* Zn(0001) deposited on YVO4(100): ML-r2SCAN+rVV10 (remark: this method failed a lab check) W_sep 0.47 J m⁻²
* Cu(111) deposited on YB6(111): ML-r2SCAN+rVV10 (remark: this method failed a lab check) W_sep 2.16 J m⁻²
* Ag(111) deposited on TaC(110): ML-r2SCAN+rVV10 (remark: this method failed a lab check) W_sep 2.63 J m⁻²
* NiAl(110) on NaCl(110) (rock salt structure): ML-r2SCAN+rVV10 (remark: this method failed a lab check) W_sep 0.39 J m⁻²
* Ag(111) deposited on MoO3(100): ML-r2SCAN+rVV10 (remark: this method failed a lab check) W_sep 0.71 J m⁻²
* Cu(111) deposited on bixbyite-structured In2O3(110): ML-r2SCAN+rVV10 (remark: this method failed a lab check) W_sep 1.58 J m⁻²
* Cd(0001) deposited on YF3(111): ML-r2SCAN+rVV10 (remark: this method failed a lab check) W_sep 0.39 J m⁻²
* Re(0001) on B-ended ReB2(0001) (rhenium diboride structure): ML-r2SCAN+rVV10 (remark: this method failed a lab check) W_sep 4.34 J m⁻²
* K(110) on Nb-ended NbB2(0001) (aluminium diboride structure): ML-r2SCAN+rVV10 (remark: this method failed a lab check) W_sep 1.15 J m⁻²
* W(110) deposited on B-terminated MoB2(0001): ML-r2SCAN+rVV10 (remark: this method failed a lab check) W_sep 5.40 J m⁻²
* Co(0001) deposited on ReB2(11−20): ML-r2SCAN+rVV10 (remark: this method failed a lab check) W_sep 4.88 J m⁻²
* Pt(111) deposited on ZrN(110): ML-r2SCAN+rVV10 (remark: this method failed a lab check) W_sep 4.19 J m⁻²
* Pb(001) deposited on W-terminated WC(0001): ML-r2SCAN+rVV10 (remark: this method failed a lab check) W_sep 2.26 J m⁻²
* Na(110) deposited on quartz-structured GeO2(0001): ML-r2SCAN+rVV10 (remark: this method failed a lab check) W_sep 0.87 J m⁻²
* W(110) deposited on TaN-terminated Ta2N(−12−11): ML-r2SCAN+rVV10 (remark: this method failed a lab check) W_sep 4.94 J m⁻²
* Al(001) on ZrSiO4(100) (zircon structure): ML-r2SCAN+rVV10 (remark: this method failed a lab check) W_sep 0.81 J m⁻²
* TiAl(101) deposited on Mo2C(110): ML-r2SCAN+rVV10 (remark: this method failed a lab check) W_sep 4.21 J m⁻²
* Bi(0001) on WSi2(110) (molybdenum disilicide structure): ML-r2SCAN+rVV10 (remark: this method failed a lab check) W_sep 1.11 J m⁻²
* V(110) on CoSi(110) (FeSi structure): ML-r2SCAN+rVV10 (remark: this method failed a lab check) W_sep 4.51 J m⁻²
* Pb(001) deposited on KBr(001): ML-r2SCAN+rVV10 (remark: this method failed a lab check) W_sep 0.22 J m⁻²
* Ca(001) deposited on KCl(001): ML-r2SCAN+rVV10 (remark: this method failed a lab check) W_sep 0.20 J m⁻²
* Fe(110) deposited on LiF(001): ML-r2SCAN+rVV10 (remark: this method failed a lab check) W_sep 0.40 J m⁻²
* Ca(001) deposited on LiYF4(112): ML-r2SCAN+rVV10 (remark: this method failed a lab check) W_sep 0.55 J m⁻²
* Rh(111) deposited on B-terminated HfB2(0001): ML-r2SCAN+rVV10 (remark: this method failed a lab check) W_sep 5.24 J m⁻²
* Sc(0001) deposited on NaF(110): ML-r2SCAN+rVV10 (remark: this method failed a lab check) W_sep 1.08 J m⁻²
* V(110) deposited on zinc blende-structured BN(110): ML-r2SCAN+rVV10 (remark: this method failed a lab check) W_sep 3.52 J m⁻²
* Ga(010) deposited on Ta-terminated Ta2N(0001): ML-r2SCAN+rVV10 (remark: this method failed a lab check) W_sep 3.89 J m⁻²
* Ni(111) deposited on PtSi(111): ML-r2SCAN+rVV10 (remark: this method failed a lab check) W_sep 3.47 J m⁻²
* K(110) deposited on NbB(010): ML-r2SCAN+rVV10 (remark: this method failed a lab check) W_sep 0.87 J m⁻²
* Ti(0001) deposited on MgF2(101): ML-r2SCAN+rVV10 (remark: this method failed a lab check) W_sep 1.21 J m⁻²
* Nb(110) deposited on Mo5Si3(101): ML-r2SCAN+rVV10 (remark: this method failed a lab check) W_sep 4.61 J m⁻²
* Sr(111) on BaF2(110) (fluorite structure): ML-r2SCAN+rVV10 (remark: this method failed a lab check) W_sep 0.53 J m⁻²